| Crystal | Symmetry | Functional | Result |
|---|---|---|---|
| ZnFeSb | C2/m, no. 12 | ML-r²SCAN | phonon contribution to the Helmholtz free energy (T = 100 K) 20.9 meV atom⁻¹ |
| Cs4Li2Mn6MoCl22 | Pm, no. 6 | ML-r2SCAN+U+rVV10 shifted to the HSE06 gap | n(0) 1.83 |
| RbYSiS4 | P21, no. 4 | ML-r²SCAN | polaronic electron mass 3.35 m0 |
| Bi2La4O9 | C2/m, no. 12 | ML-r²SCAN | total infrared absorption intensity 14752 km/mol |
| AgGaPdO4 | Imma, no. 74 | ML-r2SCAN shifted to the HSE06 gap | photon energy at which the direct absorption coefficient reaches 10 μm⁻¹ 2.04 eV |
| MoP (10-10)/WC (10-10), fit 3 | - | ML-r2SCAN+rVV10 | ΔΦ (MoP relative to WC) -0.06 eV |
| Zr4MoTe4 | I4/m, no. 87 | ML-r²SCAN | longitudinal acoustic velocity 3.99 km/s |
| GeV3O9 | C2/c, no. 15 | ML-r2SCAN shifted to the HSE06 gap | estimated absorption onset energy minus bandgap 0.096 eV |